Machine-learning estimates, not calculations

Calculations on C on the O site beside Be in place of one Hf atom in monoclinic HfO2 (space group P21/c) with ML-HSE06 (remark: shallow levels aren't counted) yield a 0/-4 level relative to the VBM of 4 eV.